Estimates, from a fitted model

Hf2K2O5 has an ML-estimated elastic modulus of approximately 153 gigapascals.